crystal & symmetry & system & theory & heat of solution with respect to the pure elemental solute [eV] \\
\hline
cobalt & Im$\bar{3}$m, #229 & dilute Zr dopant & ML-r2SCAN & 0.2 \\
Ti & P63/mmc & dilute As solute & ML-r2SCAN & -1.7 \\
Ir & Fm-3m & dilute Hf solute & ML-r2SCAN & -2.5 \\
bcc tungsten & - & dilute Mo dopant & ML-r2SCAN & -0.1 \\
face-centered cubic rhodium metal & - & dilute La dopant & ML-r2SCAN & 0.4 \\
manganese & P4$_1$32, #213 & dilute Al dopant & ML-r2SCAN & -0.7 \\
Al & Pm-3n & dilute P solute & ML-r2SCAN & 0.5 \\
silver & P6$_3$/mmc, #194 & dilute Sc dopant & ML-r2SCAN & -0.4 \\
face-centered cubic nickel & - & dilute La dopant & ML-r2SCAN & 2.2 \\
face-centered cubic platinum & - & dilute Ca dopant & ML-r2SCAN & -2.3 \\
hafnium & P6$_3$/mmc, #194 & dilute Sc dopant & ML-r2SCAN & 0.0 \\
α-chromium & - & dilute Ru dopant & ML-r2SCAN & 0.4 \\